# Approximate values from a learned model for known or invented materials

We ran ML-r²SCAN+rVV10 on the (210) face of KSeF₅ in Pnma, orthorhombic and found that its ionization energy is 7.91 eV.
We ran ML-DFT-r2SCAN on the (100) face of Hg₃SeS₂ in C2, monoclinic and found that its ionization energy is 5.94 eV.
We ran ML-r²SCAN+U on the (112) face of CsGdBeS₃ in Cmcm, orthorhombic and found that its ionization energy is 5.25 eV.
When the (102) face of Ba₃PbTe₄ in Pmmm, orthorhombic is calculated with ML-r²SCAN+rVV10, the ionization energy is 4.51 eV.
When the (010) surface of Ag2HgGeSe2Te2 in Pmn21 is calculated with ML-DFT-r2SCAN, the ionization energy is 5.18 eV.
We ran ML-DFT-r2SCAN on the (112̄0) face of Cd₇Te₆S in R3m, rhombohedral and found that its ionization energy is 5.63 eV.
When the (100) surface of Ga2AlP3 in Cmc21 is calculated with ML-DFT-r2SCAN, the ionization energy is 5.84 eV.
When the (101̄0) face of CaBe₃Te₄ in P6₃mc, hexagonal is calculated with ML-r²SCAN+rVV10, the ionization energy is 5.17 eV.
When the (010) face of tungsten trisulfide (WS₃) in Pnma, orthorhombic is calculated with ML-DFT-r2SCAN, the ionization energy is 5.51 eV.
When the (101̄0) face of NbSiO₃ in P3̄1m, trigonal is calculated with ML-DFT-r2SCAN, the ionization energy is 4.55 eV.
When the (112) face of RbCuInCl₆ in C2, monoclinic is calculated with ML-r²SCAN+rVV10, the ionization energy is 7.04 eV.
When the (001) face of calcium selenate (CaSeO₄) in I4₁/amd, tetragonal is calculated with ML-DFT-r2SCAN, the ionization energy is 8.06 eV.